{"formula": "K3GaF6", "sg": "C2/m", "xc": "ML-r²SCAN", "density ρ [g cm⁻³]": 3.07}